## monoclinic BiRu2O5 in #11
ML-r²SCAN+rVV10 results
estimated band gap: 0.0 eV

## rhombohedral Y4Te3Se in #166
ML-r²SCAN+rVV10 results
estimated band gap: 0.0 eV

## cubic Li7Cu3AlGe4 in #215
ML-r²SCAN results
phonon-limited resistivity at 300 K: 10 μΩ cm

## monoclinic Tl6CdNi9S13 in #5
ML-r²SCAN, over all directions results
mean electron effective mass: 1.9 m_e